Surrogate-model predictions

* cubic Sc2O3, (W_{Sc}–Va_{O}) defect complex: ML-DFT-HSE06 pair binding energy (W_{Sc}^{•••} + Va_{O}^{••} -> (W_{Sc}–Va_{O})^{•••••}, > 0 is attractive) -1.41 eV
* GaSb, (As_{Ga}–In_{Ga}) defect complex: surrogate DFT-HSE06 (remark: shallow levels aren't counted) charge-state transition level (+/2+) referenced to the VBM 0.26 eV
* anatase (TiO2), (Li_{Ti}–Cl_{i}) defect complex: ML-estimated DFT-HSE06 (remark: shallow levels aren't counted) charge-state transition level (0/+) referenced to the VBM 1.21 eV
* ZnGaInO4 (space group P2/m), (As_{O}–H_{i}) defect complex, ordered mixed crystal: ML-estimated DFT-HSE06 pair binding energy (As_{O}′ + H_{i}^{•} -> (As_{O}–H_{i})^{×}, > 0 is attractive) 0.88 eV